{"formula": "monoclinic CaMn3O(BiO4)3", "sg": "P21/m", "xc": "ML-r2SCAN+U", "normalized volume derivative of the magnetic moment, (V/M)(dM/dV)": 0.34}
{"formula": "tetragonal Al32Zn5Ir35", "sg": "I4/mmm", "xc": "ML-DFT (r2SCAN)", "normalized volume derivative of the magnetic moment, (V/M)(dM/dV)": 3.32}
{"formula": "PdCuSn", "sg": "I4mm", "xc": "ML-DFT (r2SCAN)", "normalized volume derivative of the magnetic moment, (V/M)(dM/dV)": 1.34}
{"formula": "monoclinic ZnMoO(PO4)", "sg": "C2/c", "xc": "ML-r2SCAN+U", "normalized volume derivative of the magnetic moment, (V/M)(dM/dV)": 0.12}
{"formula": "monoclinic AgBiNiF6", "sg": "C2/c", "xc": "ML-DFT (r2SCAN)", "normalized volume derivative of the magnetic moment, (V/M)(dM/dV)": 0.03}
{"formula": "trigonal AuMnAsO6", "sg": "P-31c", "xc": "ML-r2SCAN+U", "normalized volume derivative of the magnetic moment, (V/M)(dM/dV)": 0.35}
{"formula": "tetragonal Cu3MgFe8O16", "sg": "P-4m2", "xc": "ML-r2SCAN+U", "normalized volume derivative of the magnetic moment, (V/M)(dM/dV)": 0.11}
{"formula": "cubic Li6NiCl8", "sg": "Fm-3m", "xc": "ML-r2SCAN+U", "normalized volume derivative of the magnetic moment, (V/M)(dM/dV)": 0.00}
{"formula": "triclinic ZrCu2Ni2O6", "sg": "P-1", "xc": "ML-r2SCAN+U", "normalized volume derivative of the magnetic moment, (V/M)(dM/dV)": 0.13}
{"formula": "monoclinic V3O5Cl", "sg": "Pc", "xc": "ML-r2SCAN+U", "normalized volume derivative of the magnetic moment, (V/M)(dM/dV)": 0.22}
{"formula": "Be2MoO5", "sg": "C2/m", "xc": "ML-DFT (r2SCAN)", "normalized volume derivative of the magnetic moment, (V/M)(dM/dV)": 0.08}
{"formula": "orthorhombic Sc3MnB7", "sg": "Cmcm", "xc": "ML-DFT (r2SCAN)", "normalized volume derivative of the magnetic moment, (V/M)(dM/dV)": 3.24}
{"formula": "trigonal KNa2FeV2O8", "sg": "P-3", "xc": "ML-r2SCAN+U", "normalized volume derivative of the magnetic moment, (V/M)(dM/dV)": 0.02}
{"formula": "monoclinic Ta6Cr3Fe2CoC9", "sg": "Cm", "xc": "ML-DFT (r2SCAN)", "normalized volume derivative of the magnetic moment, (V/M)(dM/dV)": 2.02}
{"formula": "orthorhombic V3PtB4", "sg": "Pmmm", "xc": "ML-DFT (r2SCAN)", "normalized volume derivative of the magnetic moment, (V/M)(dM/dV)": 7.33}
{"formula": "SrFeCoC2", "sg": "Pnma", "xc": "ML-DFT (r2SCAN)", "normalized volume derivative of the magnetic moment, (V/M)(dM/dV)": 4.29}
{"formula": "Cs2ReI6", "sg": "P21/c", "xc": "ML-r2SCAN+rVV10", "normalized volume derivative of the magnetic moment, (V/M)(dM/dV)": 0.08}
{"formula": "tetragonal Hf3Mn2Ag", "sg": "P4/mmm", "xc": "ML-DFT (r2SCAN)", "normalized volume derivative of the magnetic moment, (V/M)(dM/dV)": 2.51}
{"formula": "double perovskite Ba2YReO6", "xc": "ML-DFT (r2SCAN)", "normalized volume derivative of the magnetic moment, (V/M)(dM/dV)": 0.18}
{"formula": "tetragonal Ga3IrO4", "sg": "P4122", "xc": "ML-DFT (r2SCAN)", "normalized volume derivative of the magnetic moment, (V/M)(dM/dV)": 0.98}
{"formula": "orthorhombic RuZr5", "sg": "Cmmm", "xc": "ML-DFT (r2SCAN)", "normalized volume derivative of the magnetic moment, (V/M)(dM/dV)": 4.95}
{"formula": "trigonal Nb3MgMn8", "sg": "P3m1", "xc": "ML-DFT (r2SCAN)", "normalized volume derivative of the magnetic moment, (V/M)(dM/dV)": 1.76}
{"formula": "tetragonal Mg2ZnFeGePt2", "sg": "I-4m2", "xc": "ML-DFT (r2SCAN)", "normalized volume derivative of the magnetic moment, (V/M)(dM/dV)": 0.61}
{"formula": "BaVS3", "sg": "P63/mmc", "xc": "ML-DFT (r2SCAN)", "normalized volume derivative of the magnetic moment, (V/M)(dM/dV)": 0.84}